Surrogate-model predictions

ML-predicted HSE06 gives a nearest-neighbor pair of interstitial N and Br in place of one Si atom in 4H-SiC a reaction energy gain for Br_Si(+1) + N_i(-1) → Br_Si–N_i(0) of 1.83 eV. ML-estimated HSE06 predicts that a complex of interstitial N and one Sc atom in place of a host Zr atom at nearest-neighbour separation in monoclinic ZrO2 has a fixed-charge binding energy for Sc_Zr(-1) + N_i(+1) → Sc_Zr–N_i(0) of 0.55 eV.